Estimates, from a fitted model

For each compound: ML-estimated thermal conductivity [W/(m K)]; ML-estimated bulk modulus [GPa]; ML-estimated enthalpy of formation from the elements [eV per atom]; ML-estimated Debye temperature [K]; ML-estimated melting point [kelvins]
K3Ba6Al2As3F30, 0.8 36 -3.42 268 899
Nb2PdS6, 13 51 -0.90 269 1448
Sc0.21Al0.79N (P6_3mc), 10 180 -1.70 806 2394
K4P2O7 (P-1), 1.4 34 -2.56 329 1140
CsNa2Br3, 0.9 17 -1.94 170 896
Cr2Ni3Se4S4, 2.6 66 -0.55 297 1093
NaMoO3F, 2.0 41 -2.28 319 884
Zr0.6Y0.4O1.926, 2.6 170 -3.84 579 2594
CaCoC2O6, 4.1 100 -2.01 529 1320
Hg3Al2S6, 0.8 37 -0.73 190 1049
Ag8GeO6, 1.0 80 -0.51 196 1064
Cs10GaSi2As7, 0.57 16 -0.59 124 917
NCl7, 1.3 7.9 0.05 158 229
Tl2Ga2Ag2Se5, 0.34 31 -0.47 158 899
Li0.19AlSe2Ag0.81, 0.67 51 -0.83 215 1193
Ce3Ag0.81Si0.25Sn0.75S7, 0.9 63 -1.76 263 1649